Surrogate-model predictions

3C-SiC, interstitial N [-2] by ML-predicted r2SCAN => migration energy 2.22 eV
CdTe, vacancy-assisted Hf on Cd sites (with V_Cd) with charge -2, zinc-blende by ML-predicted HSE06 => energy barrier for diffusion (excluding formation) 1.56 eV
corundum (Al2O3), 1NN complex of substitutional C on the Al site with Mn at an interstitial site by ML-predicted HSE06 (remark: shallow levels aren't counted) => transition level above valence band (-2/-3) 6.91 eV
bixbyite In2O3 (Ia-3), first-neighbour pair formed by Be at a site normally held by In and F occupying one O site by ML-predicted HSE06 => binding energy (positive if they attract) (Fermi level at the host's own trapped hole's level) -0.24 eV
wurtzite ZnO, interstitial Fe atom in charge state +3 by ML-estimated r2SCAN => migration barrier 0.86 eV
alpha-GaN, complex of substitutional Fe on the Ga site and Te on the N sublattice at nearest-neighbour separation by surrogate HSE06 (remark: shallow levels aren't counted) => transition level above valence band (+2/+1) 0.73 eV
rock-salt MgO, 1NN complex of a single Te atom replacing O with a single O vacancy by ML-predicted HSE06 (remark: shallow levels aren't counted) => CBM-referenced depth of ε(+1/0) 2.58 eV
litharge-type SnO, complex of Ag on the Sn site and substitutional Hf on the Sn sublattice by estimated HSE06 (remark: shallow levels aren't counted) => transition level above valence band (0/-1) 0.22 eV
Cu2O (Pn-3m), Sb migration by the interstitial mechanism, cuprite, charge +3 by ML-estimated r2SCAN => hopping barrier for long-range diffusion 0.97 eV
monoclinic HfO2, Te at a site normally held by O in the first coordination shell of a single F interstitial by estimated HSE06 => energy released by the reaction Te_O(+6) + F_i(0) → Te_O–F_i(+6) 1.69 eV
TiO2, Fe substituting Ti and migrating via a Ti vacancy in charge state 0, rutile by ML-HSE06 => long-range migration barrier 1.86 eV
GaSb, Sn(i) with charge 0, zinc-blende by estimated r2SCAN => migration enthalpy 0.77 eV
α-quartz SiO2, F_O-P_O pair by surrogate HSE06 => reaction energy gain for F_O(+1) + P_O(+2) → F_O–P_O(+3) -0.76 eV
2H-WSe2, P on Se's site next to Zn on W's site by surrogate HSE06 => defect-pair binding energy for P_Se(-1) + Zn_W(-1) → P_Se–Zn_W(-2) -0.16 eV
h-boron nitride, complex of a N-on-B antisite defect and interstitial vanadium by surrogate HSE06 (remark: shallow levels aren't counted) => transition level ε(+/0) measured from the VBM 4.04 eV
diamond, nearest-neighbor pair of interstitial Na and a P_C substitution by surrogate HSE06 => neutral binding energy 1.39 eV
beta-Si3N4 (P63/m), first-neighbour pair formed by Al substituting for Si and the Fe_i defect by ML-HSE06 => fixed-charge binding energy (q = 0) 0.86 eV
bixbyite Y2O3, Hf_Y substitutional defect as a nearest neighbour of a single Nb atom replacing Y by ML-HSE06 => binding energy of the neutral pair 0.24 eV
hexagonal germanium dioxide, pair made of a B-for-Ge substitution and interstitial vanadium by ML-estimated HSE06 hybrid DFT => binding energy (positive if they attract) (B_Ge(-1) + vanadium_i(+2) → B_Ge–vanadium_i(+1)) 2.76 eV
zinc-blende GaAs, oxygen interstitial beside titanium substituting for gallium by estimated HSE06 => energy lowering upon pairing, Ti_Ga(0) + O_i(0) → Ti_Ga–O_i(0) 0.3 eV
tetragonal SrTiO3 (I4/mcm), C on O's site next to Ga on Ti's site by ML-predicted HSE06 (remark: shallow levels aren't counted) => E(+3/-1) − E_VBM 2.75 eV
diamond-cubic Ge (Fd-3m), gallium in place of one germanium atom beside silver on the germanium site by surrogate HSE06 (remark: shallow levels aren't counted) => ε(0/-1) above the valence band maximum 0.17 eV
rhombohedral LiTaO3, -1 state of Au atom at an interstitial site by estimated r2SCAN => migration enthalpy 1.12 eV
zircon-type HfSiO4, substitutional Mg on the Hf site directly beside Te at a site normally held by O by ML-HSE06 => defect-pair binding energy for Mg_Hf(0) + Te_O(+2) → Mg_Hf–Te_O(+2) 4.3 eV
ZrSiO4 (I41/amd), migration of interstitial Be, zircon-type, charge +2 by ML-predicted r2SCAN => migration barrier 0.38 eV
HfZrO4 (Pc), complex of a single Hf vacancy and Be on the Zr sublattice at nearest-neighbour separation, an ordered alloy by ML-estimated HSE06 (remark: shallow levels aren't counted) => -2/-3 level relative to the VBM 2.03 eV
fluorite CaF2, nearest-neighbor pair of substitutional scandium on the calcium sublattice and carbon in place of one fluorine atom by ML-HSE06 (remark: shallow levels aren't counted) => +6/+4 charge-state transition energy above the VBM 3.02 eV
sphalerite ZnSe, nearest-neighbor pair of interstitial Ni and Sn in place of one Zn atom by surrogate HSE06 (remark: shallow levels aren't counted) => +2/0 charge-state transition energy above the VBM 1.51 eV
silicon, C_i with charge +2 by ML-predicted HSE06 => migration enthalpy 0.86 eV
zinc-blende ZnTe, Si in place of one Zn atom paired with a missing Zn atom by ML-estimated HSE06 (remark: shallow levels aren't counted) => transition level above valence band (0/-2) 1.8 eV
monoclinic ZrO2 (P21/c), complex of a potassium interstitial and an extra, interstitial potassium atom by ML-predicted HSE06 => binding energy with the Fermi level at the host's own trapped hole's level -0.05 eV
Cu (Fm-3m), vacancy-assisted H on Cu sites (with V_Cu), fcc by ML-r2SCAN => rate-limiting migration barrier 0.65 eV